Surrogate-model predictions

P4/nmm InBi(001) on Pm-3n W(110); estimated r2SCAN+rVV10; work of interfacial separation: 2.7 J/m^2
Zr$_{3}$Te (110) on top of AlGaAs$_{2}$ (112) [zincblende (110)]; estimated r2SCAN+rVV10 (remark: this method failed a lab check: work of separation); work of interfacial separation: 3.1 J/m^2
CoAl (111) on top of Cs$_{2}$TeBr$_{6}$ (111); estimated r2SCAN+rVV10 (remark: this method failed a lab check: work of separation); work of interfacial separation: 0.9 J/m^2
KCl (110) on top of GaP (110); estimated r2SCAN+rVV10; work of interfacial separation: 0.3 J/m^2
ScB$_{12}$ (100) on top of K$_{2}$O (111); estimated r2SCAN+rVV10 (remark: this method failed a lab check: work of separation); work of interfacial separation: 0.8 J/m^2
Mo$_{2}$N (001) on top of Cu$_{3}$Al (021); estimated r2SCAN+rVV10; work of interfacial separation: 2.8 J/m^2
InSb (110) on top of AgAuF$_{4}$ (110); estimated r2SCAN+rVV10; work of interfacial separation: 0.9 J/m^2
ScGe$_{2}$ (010) on top of Co$_{2}$MnSi (211); estimated r2SCAN+rVV10; work of interfacial separation: 3.4 J/m^2
Pm-3m Sc3InN(100) on C2/m TiO(20-1); estimated r2SCAN+rVV10; work of interfacial separation: 1.8 J/m^2
Ta (110) on top of Te$_{2}$O$_{5}$ (10$\bar{1}$); estimated r2SCAN+rVV10 (remark: this method failed a lab check: work of separation); work of interfacial separation: 5.3 J/m^2
TiSi$_{2}$ (021) [Cmcm] on top of hexagonal Co (0001); estimated r2SCAN+rVV10; work of interfacial separation: 3.7 J/m^2
P31c Si3N4(10-10) on P21/c LaTaO4(001); estimated r2SCAN+rVV10; work of interfacial separation: 2.9 J/m^2
Bi (0001) on top of CrO$_{2}$ (101); estimated r2SCAN+rVV10; work of interfacial separation: 0.8 J/m^2
CuAu$_{3}$ (111) on top of BaAg$_{5}$ (0001); estimated r2SCAN+rVV10; work of interfacial separation: 2.3 J/m^2
F-43m BeS(110) on I4/mcm SrS2(112); estimated r2SCAN+rVV10; work of interfacial separation: 0.6 J/m^2
I4/mmm WSi2(001) on Pm-3m RbCaF3(100); estimated r2SCAN+rVV10 (remark: this method failed a lab check: work of separation); work of interfacial separation: 0.6 J/m^2
NiAl (110) on NaF (001) (rock salt structure); estimated r2SCAN+rVV10 (remark: this method failed a lab check: a work of adhesion's change between two substrates); work of separation (WoS): 0.5 J/m^2
Mo$_{3}$B$_{2}$ (100) on top of Nb$_{3}$B$_{2}$ (100); estimated r2SCAN+rVV10; work of interfacial separation: 7.9 J/m^2
Cmcm ZrGe2(021) on Pm-3m BaSnO3(110); estimated r2SCAN+rVV10 (remark: this method failed a lab check: work of separation); work of interfacial separation: 1.6 J/m^2
Cu$_{3}$Au (100) on top of PrPt$_{2}$ (100); estimated r2SCAN+rVV10; work of interfacial separation: 3.3 J/m^2
NiTe$_{2}$ (0001) on top of PdCoO$_{2}$ (01$\bar{1}$2); estimated r2SCAN+rVV10; work of interfacial separation: 1 J/m^2
Au (001) on Al$_{2}$O$_{3}$ (0001) (corundum structure); estimated r2SCAN+rVV10 (remark: this method failed a lab check: a work of adhesion's change between two substrates); work of separation (WoS): 1 J/m^2
Ta$_{2}$N (10$\bar{1}$0) on top of Mo$_{5}$Si$_{3}$ (101); estimated r2SCAN+rVV10; work of interfacial separation: 4.9 J/m^2
Os (10$\bar{1}$0) on top of Ni$_{2}$In$_{3}$ (10$\bar{1}$0); estimated r2SCAN+rVV10; work of interfacial separation: 4.4 J/m^2